1. YMoSiB₃ [I4/mmm, tetragonal]: ML-r2SCAN meta-GGA E 335 GPa
2. Ca9P2Te6 [P-31m]: ML-r2SCAN meta-GGA E 56 GPa
3. YMg₆Zr [P4/mmm, tetragonal]: ML-r2SCAN meta-GGA E 73 GPa
4. KTb₂NaSe₄ [Cmcm, orthorhombic]: ML-r2SCAN meta-GGA E 58 GPa
5. V2RuPt [C2/m]: ML-r2SCAN meta-GGA E 280 GPa
6. Cu2Ag [P2/m]: ML-r2SCAN meta-GGA E 105 GPa
7. MnAs₂O₄ [Fd-3m, cubic]: ML-r2SCAN+rVV10 E 69 GPa
8. CaMg₂Zn₆Ir₃₀ [Fmmm, orthorhombic]: ML-r2SCAN meta-GGA E 292 GPa